Surrogate-model predictions for materials that may not exist:

Task: estimate the ML-r²SCAN with HSE06's shift result for amorphous Ta-La-Ti-Nb-O (cation ratio Ta:La:Ti:Nb = 48:31:12:9) (remark: a learned potential made the glass; this method failed a lab check).
Answer: estimated Tauc gap energy ET 4.58 eV

Q: What does ML-r²SCAN with HSE06's shift give for amorphous Al-Hf-Ba-O (cation ratio Al:Hf:Ba = 55:26:19) (remark: a learned potential made the glass; this method failed a lab check)?
A: The estimated Tauc gap energy ET is 5.72 eV.

Q: What does ML-r²SCAN with HSE06's shift give for amorphous Sb29In28Si25Al18 oxide (remark: a learned potential made the glass; this method failed a lab check)?
A: The estimated Tauc gap energy ET is 3.43 eV.

Q: What does ML-r²SCAN with HSE06's shift give for amorphous Al₂₁.₄Hf₁₆.₁O₅₈.₇N₃.₇ (remark: a learned potential made the glass; this method failed a lab check)?
A: The estimated Tauc gap energy ET is 5.04 eV.

Q: What does ML-r²SCAN with HSE06's shift give for amorphous Hf₂₅.₅Si₉.₈Zr₁.₁O₄₅.₂N₁₈.₄ (remark: a learned potential made the glass; this method failed a lab check)?
A: The estimated Tauc gap energy ET is 3.96 eV.

Q: What does ML-r²SCAN with HSE06's shift give for amorphous Al₃₈.₃Ba₁₀.₂O₁₉.₆N₃₂ (remark: a learned potential made the glass; this method failed a lab check)?
A: The estimated Tauc gap energy ET is 3.53 eV.

Task: estimate the ML-r²SCAN with HSE06's shift result for amorphous Ti-doped Nb₂O₅ (15 cation % Ti) (remark: a learned potential made the glass; this method failed a lab check).
Answer: estimated Tauc gap energy ET 4.12 eV

Task: estimate the ML-r²SCAN with HSE06's shift result for amorphous silicon-tellurium-selenium (37 at.% Si, 13 at.% Te and 50 at.% Se) (remark: a learned potential made the glass; this method failed a lab check).
Answer: estimated Tauc gap energy ET 2.08 eV

Q: What does ML-r²SCAN with HSE06's shift give for amorphous (Si₀.₈₅Zr₀.₁₅)O₂ (remark: a learned potential made the glass; this method failed a lab check)?
A: The estimated Tauc gap energy ET is 6.13 eV.

Task: estimate the ML-r²SCAN with HSE06's shift result for amorphous Ga6Si81S13 (remark: a learned potential made the glass; this method failed a lab check).
Answer: estimated Tauc gap energy ET 1.34 eV

Q: What does ML-r²SCAN with HSE06's shift give for amorphous Zr-Y-La-Al-O (cation ratio Zr:Y:La:Al = 41:29:22:8) (remark: a learned potential made the glass; this method failed a lab check)?
A: The estimated Tauc gap energy ET is 5.28 eV.

Q: What does ML-r²SCAN with HSE06's shift give for amorphous Si₂₀.₂B₁₁.₅Al₉.₅O₃₂.₃N₂₆.₄ (remark: a learned potential made the glass; this method failed a lab check)?
A: The estimated Tauc gap energy ET is 5.21 eV.

Task: estimate the ML-r²SCAN with HSE06's shift result for amorphous arsenic-boron-tellurium (10 at.% As, 14 at.% B and 76 at.% Te) (remark: a learned potential made the glass; this method failed a lab check).
Answer: estimated Tauc gap energy ET 0.76 eV

Task: estimate the ML-r²SCAN with HSE06's shift result for amorphous Cu83Si17 oxynitride with 49% N (remark: a learned potential made the glass; this method failed a lab check).
Answer: estimated Tauc gap energy ET 2.69 eV

Task: estimate the ML-r²SCAN with HSE06's shift result for amorphous Hf-Nb-Ti-Te-O (cation ratio Hf:Nb:Ti:Te = 65:20:8:7) (remark: a learned potential made the glass; this method failed a lab check).
Answer: estimated Tauc gap energy ET 4.18 eV

Task: estimate the ML-r²SCAN with HSE06's shift result for amorphous tin-selenium (39 at.% Sn and 61 at.% Se) (remark: a learned potential made the glass; this method failed a lab check).
Answer: estimated Tauc gap energy ET 0.97 eV

Task: estimate the ML-r²SCAN with HSE06's shift result for amorphous gold-germanium-silicon-tellurium (12 at.% Au, 6 at.% Ge, 21 at.% Si and 61 at.% Te) (remark: a learned potential made the glass; this method failed a lab check).
Answer: estimated Tauc gap energy ET 0.76 eV

Q: What does ML-r²SCAN with HSE06's shift give for amorphous niobium-zirconium-arsenic-sulfur (27 at.% Nb, 23 at.% Zr, 25 at.% As and 25 at.% S) (remark: a learned potential made the glass; this method failed a lab check)?
A: The estimated Tauc gap energy ET is 2.49 eV.

Q: What does ML-r²SCAN with HSE06's shift give for amorphous Ti₃₅.₂La₃.₁O₃₅.₂N₂₆.₅ (remark: a learned potential made the glass; this method failed a lab check)?
A: The estimated Tauc gap energy ET is 3.00 eV.

Q: What does ML-r²SCAN with HSE06's shift give for amorphous Si-Y-Hf-O (cation ratio Si:Y:Hf = 68:23:9) (remark: a learned potential made the glass; this method failed a lab check)?
A: The estimated Tauc gap energy ET is 6.40 eV.

Task: estimate the ML-r²SCAN with HSE06's shift result for amorphous antimony-tellurium (62 at.% Sb and 38 at.% Te) (remark: a learned potential made the glass; this method failed a lab check).
Answer: estimated Tauc gap energy ET 0.34 eV

Q: What does ML-r²SCAN with HSE06's shift give for amorphous Hf44La36Si20 oxide (remark: a learned potential made the glass; this method failed a lab check)?
A: The estimated Tauc gap energy ET is 5.72 eV.

Task: estimate the ML-r²SCAN with HSE06's shift result for amorphous B-Ba-Si-O (cation ratio B:Ba:Si = 45:38:17) (remark: a learned potential made the glass; this method failed a lab check).
Answer: estimated Tauc gap energy ET 6.15 eV

Task: estimate the ML-r²SCAN with HSE06's shift result for amorphous Ge44As16S23Se17 (remark: a learned potential made the glass; this method failed a lab check).
Answer: estimated Tauc gap energy ET 0.85 eV